Crystal  Symmetry  Case  Method  Remark  Result
O6Sn2Th(10-1) slab  C2/m  -  ML-r2SCAN  -  specific surface energy 1.06 J/m²
Cl2Cu2S2SiZn2(100) slab  I-4m2  -  ML-r2SCAN  -  ionization energy 5.26 eV
CuNiO6WZn  Fm-3m  neutral Ni-site vacancy (V_Ni), Ni-rich limit  ML-r2SCAN+U  -  energy of formation 3.90 eV
AlAs2K3  Cm  -  ML-HSE06  -  electronic dielectric constant 5.75
Cu6NbTaTe8(100) slab  P-4m2  -  ML-r2SCAN+rVV10  -  specific surface energy 0.58 J/m²
BeSiAsP  I212121  Ni on Be's site  ML-DD-RSH-CAM  further charges may be stable  (0/-1) charge transition level above the VBM 1.26 eV
AgMg2GaS4  I-42m  (001) surface, from the bulk band edges  ML-r2SCAN  -  ionization energy 7.25 eV
CaMn3Tl2O13  R-3m  (11-20) surface  ML-r2SCAN  -  specific surface energy 0.31 J/m²
ZrSi on top of Cd2SeTe(110)  -  -  ML-r2SCAN  -  γ_int 0.50 J/m²
Cs5Rb19Te12  P-62m  -  ML-r2SCAN  -  modulus of elasticity in shear 6.3 GPa
Co2Li2MgN10Ti5  Cm  -  ML-r2SCAN  -  bulk modulus 211 GPa
MgH2(100) grown on Y2MoO6(010), lattice match 2  -  -  ML-r2SCAN+rVV10 with HSE06 band edges  -  ΔEv (MgH2 relative to Y2MoO6) 0.73 eV